Estimated by a model fitted to DFT

{"formula": "hafnium zirconate", "sg": "Pc", "case": "W_Zr-V_Hf complex, chemically ordered alloy", "xc": "ML-predicted HSE", "binding energy of the complex (positive means attraction) for W_Zr[+2] + V_Hf[−1] ⇌ (W_Zr-V_Hf)[+1] [eV]": 0.79}
{"formula": "indium gallium zinc oxide", "sg": "P2/m", "case": "Be_Zn-Se_O complex, chemically ordered alloy", "xc": "ML-HSE", "binding energy of the complex (positive means attraction) for Be_Zn[0] + Se_O[+2] ⇌ (Be_Zn-Se_O)[+2] [eV]": 0.77}
{"formula": "2H-tungsten(IV) selenide", "sg": "P63/mmc", "case": "Ga_W-V_Se complex", "xc": "ML-predicted HSE", "binding energy of the complex (positive means attraction) for Ga_W[−2] + V_Se[0] ⇌ (Ga_W-V_Se)[−2] [eV]": 0.6}
{"formula": "wurtzite AlN", "sg": "P63mc", "case": "Mn on Al's site next to a vacancy of Al", "xc": "estimated HSE", "binding energy of the complex (positive means attraction) for Fermi energy at mid-gap [eV]": 0.23}
{"formula": "ZrSiO4", "sg": "I41/amd", "case": "P on Si's site next to interstitial vanadium (V, which isn't a vacancy)", "xc": "ML-predicted HSE", "binding energy of the complex (positive means attraction) for P_Si[+1] + vanadium_i[+3] ⇌ (P_Si-vanadium_i)[+4] [eV]": -0.91}
{"formula": "sapphire (aluminium oxide)", "case": "Be_Al-Na_Al complex", "xc": "ML-predicted HSE", "binding energy of the complex (positive means attraction) for neutral pair from neutral constituents [eV]": 1.31}
{"formula": "β-trisilicon tetranitride", "case": "Sn_Si-V_Si complex", "xc": "estimated HSE", "binding energy of the complex (positive means attraction) for Sn_Si[0] + V_Si[0] ⇌ (Sn_Si-V_Si)[0] [eV]": 0.92}
{"formula": "monoclinic zirconium oxide", "case": "Mo_Zr-H_i complex", "xc": "estimated HSE", "binding energy of the complex (positive means attraction) for neutral pair from neutral constituents [eV]": 1.18}
{"formula": "4H-SiC", "sg": "P63mc", "case": "S on C's site next to Se on Si's site", "xc": "surrogate HSE", "binding energy of the complex (positive means attraction) for S_C[+2] + Se_Si[+2] ⇌ (S_C-Se_Si)[+4] [eV]": -2.37}
{"formula": "elemental silicon", "case": "substitutional zinc dopant paired with the vanadium interstitial", "xc": "estimated HSE", "binding energy of the complex (positive means attraction) for Fermi energy at the valence band edge [eV]": 1.64}
{"formula": "alpha-beryllia", "case": "P_O-F_i complex", "xc": "ML-predicted HSE", "binding energy of the complex (positive means attraction) for P_O[−1] + F_i[−3] ⇌ (P_O-F_i)[−4] [eV]": -0.11}
{"formula": "baddeleyite-type hafnium dioxide", "case": "Cr_i-H_i complex", "xc": "estimated HSE", "binding energy of the complex (positive means attraction) for Cr_i[+3] + H_i[+1] ⇌ (Cr_i-H_i)[+4] [eV]": -0.51}